* AlCN5 (P21/c): ML-r²SCAN (remark: without LO-TO splitting) highest Γ-point phonon frequency 2403 cm⁻¹
* monoclinic W$_{5}$Mo$_{2}$V$_{2}$Ti$_{2}$ (C2/m): ML-r²SCAN enthalpy of formation -0.1 eV per atom
* cubic Au$_{2}$CuV$_{4}$Se$_{9}$ (Fd$\bar{3}$m): ML-r²SCAN K$_{0}$ 79 GPa
* VP$_{4}$ on an AlN(10$\bar{1}$0) substrate: ML-r²SCAN interface energy 2.2 J/m^2
* orthorhombic PmP$_{2}$O$_{6}$Br (Pbcm), P-on-Pm antisite ($\mathrm{P_{Pm}}$): ML-HSE06 (remark: further charges may be stable; 4f levels left out) (+/0) defect level above the top of the valence band 1.3 eV
* melt-quenched amorphous tantalum silicon oxide (Si/(Ta+Si) = 0.25): ML-r²SCAN (remark: a learned potential made the glass) zero-frequency dielectric constant 13
* TlAlF$_{4}$(001) [P4/mmm] covered by Ba$_{5}$Nb$_{4}$O$_{15}$(0001) [P$\bar{3}$m1]: ML-r2SCAN+rVV10 (remark: this method failed a lab check) work of separation 0.5 J/m^2
* C2H8ClN5O (P-1): ML-r2SCAN+rVV10 K$_{0}$ 19 GPa
* a-Al-Zr (26 at.% Zr, balance Al): ML-r²SCAN (remark: a learned potential made the glass; the modulus is about 15% above a fully relaxed glass's) modulus of elasticity in tension 116 GPa
* orthorhombic ZnHgPI (Pmma): ML-HSE06+D3 estimated bandgap 2.6 eV
* a-BeO$_{0.61}$N$_{0.26}$/4H-SiC interface: ML-r2SCAN with hybrid band edges (remark: a learned potential made the glass; this method failed a lab check) electron barrier height 1.8 eV
* RbDyS$_{2}$(10$\bar{1}$1) [R$\bar{3}$m] contacted by Ni$_{3}$P(110) [I$\bar{4}$], lattice match 3: ML-r2SCAN+rVV10 with HSE06 band edges (remark: this method failed a lab check; 4f levels left out) n-type Schottky barrier 1.0 eV
* Ni on a β-Ga$_{2}$O$_{3}$(100) substrate: ML-r2SCAN with HSE06 band edges (remark: this method failed a lab check) n-type Schottky barrier 0.5 eV
* trigonal Zn$_{4}$MgTe$_{5}$ (P3m1), (11$\bar{2}$0) facet: ML-r2SCAN+rVV10 surface energy γ 0.4 J/m^2
* LiAl2BiSe4 (#121), neutral Li-site vacancy (VLi), Li-rich growth conditions: ML-r²SCAN formation energy E$_{f}$ 2.0 eV
* a-Hf$_{0.5}$Si$_{0.5}$O$_{1.45}$N$_{0.36}$/3C-SiC interface: ML-r2SCAN with hybrid band edges (remark: a learned potential made the glass; this method failed a lab check) electron barrier height 2.5 eV